Estimated by a model fitted to DFT

compound  functional  remark  W_sep [J m-2]
zirconium dodecaboride (100) on an Y2BiO2(101) substrate  ML-estimated r²SCAN+rVV10  -  1.81
Ti3InN(100) on a RuGe(100) substrate  ML-estimated r²SCAN+rVV10  this method failed a lab check: work of separation  3.52